* MgPt$_{6}$Sc$_{5}$ (Immm, orthorhombic): ML-r2SCAN volume-specific absorption cross-section σ$_{abs}$/V of a small sphere in H₂O (400–700 nm) 33.8 μm²/μm³
* palladium ditelluride/InGaAs$_{2}$(001) Schottky contact: ML-r2SCAN with HSE06 band edges (remark: this method failed a lab check) hole injection barrier 0.44 eV
* Cs$_{2}$In$_{2}$S$_{6}$Si (Cc, monoclinic): ML-HSE06 birefringence Δn 0.087
* Au$_{3}$BiCa (C2/m, monoclinic): ML-r2SCAN+rVV10 density 12.5 g/cm^3
* Sr8As5F (I-4): ML-r2SCAN + spin-orbit coupling E$_{g}$ (r2SCAN+SOC) 1.43 eV
* BiCaTi (P4/nmm, tetragonal): ML-r2SCAN+rVV10 reflectance at 633 nm 38.7 %
* Al2Cu3Sn (P-62m): ML-r2SCAN density 6.59 g/cm^3
* Nb2FeCu3Ga4 (P-4m2): ML-r2SCAN elastic stiffness C33 219 GPa
* H$_{2}$P$_{4}$S$_{6}$Se$_{4}$Zn (Pbcn, orthorhombic): ML-r2SCAN + spin-orbit coupling SOC-induced spin-splitting parameter α (conduction band) 0.0000 eV Å
* N$_{4}$Sc$_{3}$Ti (Pm$\bar{3}$m, cubic), neutral nitrogen monovacancy, N-rich: ML-r2SCAN defect formation energy without geometry optimisation 4.58 eV
* MoSe$_{6}$Sn$_{4}$ (P1, triclinic): ML-r2SCAN+rVV10 bandgap pressure coefficient α$_{P}$ -65 meV/GPa
* TiPd3P (I4mm): ML-r2SCAN maximum Drude plasma frequency 3.01 eV
* Fm-3m Cu(111) on Pnma Ba3GeO(010): ML-r2SCAN+rVV10 with HSE06 band edges (remark: this method failed a lab check) hole injection barrier -0.24 eV
* Ag$_{5}$Ga$_{6}$Ir$_{3}$Sc$_{8}$ (C2/m, monoclinic): ML-r2SCAN Fermi-level density of states g(E$_{F}$) in the presence of SOC 0.483 per eV per atom
* Hf16Mn3Zn9Pd4 (Pmmm): ML-r2SCAN A$_{U}$ 0.55